README: all listed values are machine-learned estimates of what the stated method would give and should not be cited as calculations or measurements. Some random noise has been added.

The ML-estimated r2SCAN value of the relaxed work of separation (impurity left on the energetically preferred surface) for Ag(111) on Ta-terminated TaN(0001) (ε-TaN type) with a sheet density of 7.5e14 C atoms per cm² between them (remark: not checked against measurements) is 1.8 J/m^2.
Modelling W(110) on orthorhombic perovskite-structured LaScO3(100) with an amount of B equivalent to 0.83 ML between them (remark: not checked against measurements) with ML-estimated r2SCAN, one finds that the work of adhesion (energy per area to part the interface into relaxed surfaces, leaving the impurity where the energy is lower) is about 1.7 J/m^2.
For a layer of Ru(0001) on a substrate of Ti-terminated tetragonal perovskite-structured PbTiO3(100) with C at an areal density of 9.2 nm^-2 sandwiched between them (remark: this method failed a lab check: a work of adhesion's change between two substrates), the relaxed separation work expected from ML-estimated r2SCAN+rVV10 is about 2.1 J/m^2.
Q: What is the ML-estimated r2SCAN work of separation for Ir(111)/rutile-structured OsO2(110) with S at a dose of 6.6e14 cm^-2 between film and substrate (remark: not checked against measurements)? A: 0.32 J/m^2.
The ML-estimated r2SCAN+rVV10 result for the relaxed work of separation (cost per unit area of detaching the film, with the impurity on the more favourable face) of an overlayer of Ru(0001) on Si3N4(10-10) (β-silicon nitride type) with 5.7e14 O atoms per square centimetre at the buried interface (remark: this method failed its lab check) is about 1.6 J/m^2.
The short answer is that the ML-estimated r2SCAN work of separation for CoAl(110) in contact with TaN(11-20) (ε-TaN type) across an interface containing C at 10.2 atoms per nm² (remark: not checked against measurements) is about 1.1 J/m^2.
When Fe(110)/β-NaFeO2-structured MgSiN2(100) with 10.9 atoms of S per square nanometre between film and substrate (remark: not checked against measurements) is treated with ML-estimated r2SCAN, the work of adhesion (energy per area to part the interface into relaxed surfaces, leaving the impurity where the energy is lower) is 0.3 J/m^2.
The ML-estimated r2SCAN functional places the work of adhesion (energy per area to part the interface into relaxed surfaces, leaving the impurity where the energy is lower) for CuPd(110) in contact with rhombohedral perovskite-structured LaAlO3(10-14) across an interface containing 0.50 ML of H (remark: not checked against measurements) at 0.94 J/m^2.
According to ML-estimated r2SCAN, the interfacial work of separation (both surfaces relaxed, impurity retained by the one that binds it more strongly) for Pd(001) on wurtzite-structured ZnO(10-10) with Mn at 13.1 atoms per nm² where the two meet (remark: not checked against measurements) equals 2.1 J/m^2.
Here the relaxed separation work (lower of the values for leaving the impurity on the film or on the substrate) for the In(101)/FeB-structured TiSi(210) interface after the addition of 9.6 H atoms per square nanometre (remark: not checked against measurements) is given by ML-estimated r2SCAN as 0.60 J/m^2.
